Estimated by a model fitted to DFT

Task: estimate the ML-r²SCAN+rVV10 result for cubic TiC (100) on a tetragonal CuBSe<sub>2</sub> (110) substrate (remark: this method failed a lab check: work of separation).
Answer: work of separation 0.7 J/m²